Values estimated by a neural network:

ML-DFT-HSE06 predicts that monoclinic TaMo2O10 in P21/m, No. 11 has a high-frequency dielectric constant of 3.8. ML-DFT-r2SCAN predicts that monoclinic YCsGeS4 in P21, No. 4 has a r2SCAN high-frequency relative permittivity of 4.3. ML-DFT-r2SCAN gives orthorhombic Er2K9S3O6F15 in Pnma, No. 62 a high-frequency dielectric constant of 2.2. ML-DFT-HSE06 predicts that tetragonal MoBaO4 in I41/a, No. 88 has a high-frequency dielectric constant of 3.3. ML-DFT-HSE06 gives triclinic ZnV2As4O14 in P-1, No. 2 a high-frequency dielectric constant of 3.4. ML-DFT-HSE06 predicts that orthorhombic Zn3SiS5 in Pnma, No. 62 has a high-frequency dielectric constant of 4.9. ML-DFT-HSE06 gives monoclinic Mo9CuAcSrO30 in C2/c, No. 15 a high-frequency dielectric constant of 4.1. ML-r2SCAN and r2SCAN+rVV10 gives monoclinic C13H7F6N5 in C2/c, No. 15 a high-frequency dielectric constant of 2.8. ML-DFT-r2SCAN gives rhombohedral CdPbF6 in R-3, No. 148 a high-frequency dielectric constant of 2.5. ML-r2SCAN and HSE06 predicts that monoclinic W2EuKO8 in C2/c, No. 15 has a high-frequency dielectric constant of 3.8. ML-HSEsol predicts that Cr2TiGeSe6 in Fdd2 has a high-frequency dielectric constant of 13. ML-DFT-r2SCAN predicts that orthorhombic RuSO3F4 in Pca21, No. 29 has a r2SCAN high-frequency relative permittivity of 3.0. ML-DFT-HSE06 predicts that La3ONS2 in C2/m has a high-frequency dielectric constant of 5.3. ML-DFT-HSE06 predicts that orthorhombic In2SrO4 in Cmcm, No. 63 has a high-frequency dielectric constant of 4.0. ML-DFT-HSE06 predicts that NH4Mn(HCO2)Cl2 in C2/c has a high-frequency dielectric constant of 2.7. ML-DFT-HSE06 gives monoclinic BaKAsS4 in P21/m, No. 11 a high-frequency dielectric constant of 4.0. ML-DFT-r2SCAN predicts that hexagonal Li2SiTeO6 in P-62c, No. 190 has a r2SCAN high-frequency relative permittivity of 3.1. ML-DFT-HSE06 gives triclinic V2Sr2O7 in P-1, No. 2 a high-frequency dielectric constant of 3.3. ML-DFT-r2SCAN gives orthorhombic Ga2MgSiN4 in Pmn21, No. 31 a r2SCAN high-frequency relative permittivity of 4.7. ML-HSE06, on the structure from r2SCANh predicts that tetragonal Al3PW2O12 in I-4, No. 82 has an ε∞ (HSE06) of 3.8. ML-DFT-r2SCAN predicts that monoclinic LiSb3O8 in P21/c, No. 14 has a r2SCAN high-frequency relative permittivity of 4.0. ML-r2SCAN+rVV10 and HSE06 predicts that triclinic C10H8MnN6O4S2 in P-1, No. 2 has a high-frequency dielectric constant of 3.3. ML-DFT-r2SCAN predicts that La5Al2Ga3P4N6 in P-1 has a high-frequency dielectric constant of 9. ML-r2SCAN and r2SCAN+rVV10 predicts that tetragonal CdMgSiS4 in I-4, No. 82 has a high-frequency dielectric constant of 4.6. ML-DFT-r2SCAN predicts that triclinic Lu7TmGd8Ca8O32 in P-1, No. 2 has a high-frequency dielectric constant of 3.9. ML-DFT-HSE06 predicts that orthorhombic Cu2InZn2Gd3O10 in Pmn21, No. 31 has a high-frequency dielectric constant of 4.2. ML-DFT-r2SCAN gives HgCdS2 in C2/m a high-frequency dielectric constant of 6.5. ML-DFT-r2SCAN predicts that orthorhombic NbCo2N3 in Ccc2, No. 37 has a r2SCAN high-frequency relative permittivity of 12. ML-DFT-HSE06 predicts that orthorhombic MnAg2SiS4 in Pmn21, No. 31 has a high-frequency dielectric constant of 5.4. ML-DFT-HSE06 predicts that monoclinic AgNiSO4F in C2/c, No. 15 has a high-frequency dielectric constant of 2.9. ML-DFT-HSE06 predicts that FrTe2O6 in R-3m has a high-frequency dielectric constant of 5.1. ML-DFT-r2SCAN gives orthorhombic ScTlCaTe2S in Cmcm, No. 63 a high-frequency dielectric constant of 9.